Learned estimates of DFT results for known or invented materials (not calculations).

Formula; Space group; Case; Functional; Remark; VBM depth below vacuum [eV]
CaCO3; Pnma; (001) surface, from the bulk band edges; ML-HSE06 hybrid DFT; -; 6.74
monoclinic tantalum oxide (TaO4); C2/c; (11-1) slab, from the bulk band edges; ML-HSE06 hybrid DFT; -; 8.86
ScMg2NbN4; Pmn21; (230) surface, from the bulk band edges; ML-HSE06 hybrid DFT; -; 5.01
trigonal CoSbS(2-1-11) surface; P-3; from the bulk band edges; ML-HSE06 hybrid DFT; -; 5.39
orthorhombic MnFe(PO4)2(100) surface; Pmn21; from the bulk band edges; ML-r²SCAN+U; -; 8.34
Ra2Mo3PbO3F12; P-1; (113) surface, from the bulk band edges; ML-r²SCAN+U; -; 5.77
tetragonal Na2SeBr6(101) surface; P4/mnc; from the bulk band edges; ML-HSE06 hybrid DFT; -; 7.05
monoclinic HfW7Si16O48(114) surface; C2; from the bulk band edges; ML-r²SCAN+U; -; 5.71
monoclinic HoWO4Cl(100) surface; C2/m; from the bulk band edges; ML-HSE06 hybrid DFT; 4f levels left out; 9.43
Bi8Cl3F21; P-4; (100) surface, from the bulk band edges; ML-HSE06 hybrid DFT; -; 8.46
tetragonal KNaNdPO5(001) surface; P4/nmm; from the bulk band edges; ML-HSE06 hybrid DFT; 4f levels left out; 4.69
orthorhombic Zn2GeO5(100) surface; Imm2; from the bulk band edges; ML-HSE06 hybrid DFT; -; 7.96